Estimates for ideal, clean interfaces

P6/mmm NbAu2(10-10) on P4/mcc NbTe4(111) was studied in ML-estimated r²SCAN+rVV10, where its work of separation W_sep equals 2.9 J m⁻².
Cmmm BiTi₈O₇(010)/R3̄m Ba₂PCl(0001) was studied in ML-estimated r²SCAN+rVV10 (remark: this method failed a lab check: work of separation), where its work of separation W_sep equals 0.7 J m⁻².